According to ML-r²SCAN+rVV10, monolayer PdSe2 on Pb(100) has a unrelaxed work of separation of 0.48 J/m².

According to ML-r²SCAN+rVV10, the 1L α-In2Se3 (tetrahedral In down)/Ta2Se interface has a unrelaxed work of separation of 0.31 J/m².

At the ML-r²SCAN+rVV10 level, monolayer ZrNCl on Ag(111) shows a unrelaxed work of separation of 0.42 J/m².

At the ML-r²SCAN+rVV10 level, the 1L SnSe2/TaN(110) interface shows a unrelaxed work of separation of 5.54 J/m².

According to ML-r²SCAN+rVV10, the 1L GeS/Ag(100) interface has a unrelaxed work of separation of 0.82 J/m².

According to ML-r²SCAN+rVV10, the 1L Bi2Se3/ZrSiS interface has a unrelaxed work of separation of 0.30 J/m².

According to ML-r²SCAN+rVV10, the 1L HfS2/MoSi2(110) interface has a unrelaxed work of separation of 0.76 J/m².

According to ML-r²SCAN+rVV10, monolayer SnS on TaC(100) has a unrelaxed work of separation of 0.83 J/m².

According to ML-r²SCAN+rVV10, monolayer MoSSe (Se side down) on Ir(110) has a unrelaxed work of separation of 1.68 J/m².

At the ML-r²SCAN+rVV10 level, the 1L ZrSe2/Cu3Au(111) interface shows a unrelaxed work of separation of 0.89 J/m².

At the ML-r²SCAN+rVV10 level, the 1L BiOI/TaC(100) interface shows a unrelaxed work of separation of 0.48 J/m².

At the ML-r²SCAN+rVV10 level, monolayer Bi2Te3 on Ag(110) shows a unrelaxed work of separation of 0.84 J/m².

According to ML-r²SCAN+rVV10, monolayer GaTe on Tl(0001) has a unrelaxed work of separation of 0.37 J/m².

At the ML-r²SCAN+rVV10 level, monolayer SnS2 on Cu(111) shows a unrelaxed work of separation of 1.96 J/m².

At the ML-r²SCAN+rVV10 level, the 1L ZrS3/TaSe2 interface shows a unrelaxed work of separation of 0.28 J/m².

At the ML-r²SCAN+rVV10 level, the 1L InSe/As(0001) interface shows a unrelaxed work of separation of 0.23 J/m².

At the ML-r²SCAN+rVV10 level, the 1L BiOI/VSe2 interface shows a unrelaxed work of separation of 0.25 J/m².

At the ML-r²SCAN+rVV10 level, monolayer GaS on Pt(100) shows a unrelaxed work of separation of 1.28 J/m².

According to ML-r²SCAN+rVV10, the 1L α-In2Se3 (tetrahedral In down)/Re(0001) interface has a unrelaxed work of separation of 3.04 J/m².

At the ML-r²SCAN+rVV10 level, the 1L PdS2/As(0001) interface shows a unrelaxed work of separation of 0.28 J/m².

According to ML-r²SCAN+rVV10, monolayer PbI2 on W(110) has a unrelaxed work of separation of 2.02 J/m².

At the ML-r²SCAN+rVV10 level, the 1L PbI2/Ti2CCl2 interface shows a unrelaxed work of separation of 0.19 J/m².

At the ML-r²SCAN+rVV10 level, the 1L MoS2/NiAl(110) interface shows a unrelaxed work of separation of 0.82 J/m².

According to ML-r²SCAN+rVV10, the 1L MoSe2/VN(100) interface has a unrelaxed work of separation of 0.61 J/m².

At the ML-r²SCAN+rVV10 level, the 1L GaS/AuAl2(111) interface shows a unrelaxed work of separation of 0.32 J/m².

At the ML-r²SCAN+rVV10 level, the 1L GaSe/VTe2 interface shows a unrelaxed work of separation of 0.25 J/m².

At the ML-r²SCAN+rVV10 level, the 1L MoSe2/Cu(100) interface shows a unrelaxed work of separation of 0.99 J/m².

According to ML-r²SCAN+rVV10, monolayer BiOI on Zn(0001) has a unrelaxed work of separation of 0.32 J/m².

According to ML-r²SCAN+rVV10, the 1L MoSi2N4/Pb(100) interface has a unrelaxed work of separation of 0.28 J/m².

At the ML-r²SCAN+rVV10 level, the 1L MoSe2/Cd(10-10) interface shows a unrelaxed work of separation of 0.43 J/m².

According to ML-r²SCAN+rVV10, the 1L ZrNCl/Pb(111) interface has a unrelaxed work of separation of 0.33 J/m².

According to ML-r²SCAN+rVV10, the 1L WS2/Ir(100) interface has a unrelaxed work of separation of 1.66 J/m².